Formula & Symmetry & Case & Theory & Isotopically pure lattice thermal conductivity [W/(m K)] \\
\hline
monoclinic Cu1 F2 & C2/m, #12 & for T = 300 K & ML-r2SCAN meta-GGA & 6.5 \\